Task: estimate the ML-HSE06 result for monoclinic Ge1 Li1 S4 Y1 (P21/m, No. 11).
Answer: predicted spin-orbit-corrected direct band-gap energy 2.89 eV

Task: estimate the ML-r2SCAN result for monoclinic Cu1 Fe7 Hf5 Ru3 (C2, No. 5).
Answer: interband ε2 at 0.5 eV 75

Q: What does ML-r2SCAN give for orthorhombic Ni2 Pt1 Ta1 (Cmcm, No. 63)?
A: The dielectric loss factor ε″ at 633 nm wavelength is 31.7.

Q: What does ML-r²SCAN with HSE06 band edges give for a Mo2B/ZnO(10-10) stack (remark: this method failed a lab check)?
A: The hole injection barrier is 2.59 eV.